Surrogate-model predictions for possibly hypothetical materials.

## Ti3Re2Au [P4/mmm]
ML-DFT (r2SCAN) results
B/G: 2.69

## LaAg2Cu3 [P6/mmm, no. 191]
ML-DFT (r2SCAN) results
B/G: 3.16

## Ti3La4 [I4/mmm, no. 139]
ML-DFT (r2SCAN) results
B/G: 2.00

## Ag6PdTl [Pmm2, no. 25]
ML-DFT (r2SCAN) results
B/G: 3.97

## Ba2SrBiSn4 [C2/m, no. 12]
ML-r2SCAN+rVV10 results
B/G: 1.83

## Tb2Co2Al [Immm, no. 71]
ML-DFT (r2SCAN) results
B/G: 2.78

## Ba6Ga2Cu6C6S7 [P31m, no. 157]
ML-r2SCAN+rVV10 results
B/G: 2.18

## Co2Al2Ge [P-3m1]
ML-DFT (r2SCAN) results
B/G: 1.65

## La6GaGe2 [P-62m]
ML-DFT (r2SCAN) results
B/G: 2.25

## C5H5BrSN3O2 [P21/c, no. 14]
ML-r2SCAN+rVV10 results
B/G: 2.15

## SrCuSnO3 [Pnma, no. 62]
ML-r2SCAN+rVV10 results
B/G: 1.92

## Li2Mg3CdIn12Sn4 [P42/mmc, no. 131]
ML-DFT (r2SCAN) results
B/G: 4.58

## ScPdPtCu [I-4m2, no. 119]
ML-DFT (r2SCAN) results
B/G: 2.59

## C11Na13CuN5O4 [P-1, no. 2]
ML-r2SCAN+rVV10 results
B/G: 2.15

## Ca2AgAu2 [P4/mbm, no. 127]
ML-DFT (r2SCAN) results
B/G: 2.67

## BaCu2SnO4 [C2, no. 5]
ML-DFT (r2SCAN) results
B/G: 3.01

## Na2PdP2O7 [Imma, no. 74]
ML-DFT (r2SCAN) results
B/G: 1.87

## AgMn2YTe4 [I-42m, no. 121]
ML-DFT (r2SCAN) results
B/G: 4.87

## MnPdS4 [C2/m, no. 12]
ML-r2SCAN+rVV10 results
B/G: 1.69

## PH4LiBeF4 [Pna21, no. 33]
ML-DFT (r2SCAN) results
B/G: 2.16

## EuZrV2O8 [C2/m, no. 12]
ML-DFT (r2SCAN) results
B/G: 2.18

## CoGeTe3 [R-3, no. 148]
ML-r2SCAN+rVV10 results
B/G: 1.68

## AgMnCr4Se8 [F-43m, no. 216]
ML-DFT (r2SCAN) results
B/G: 3.46

## La4Co3Ga [P4/mmm, no. 123]
ML-DFT (r2SCAN) results
B/G: 2.35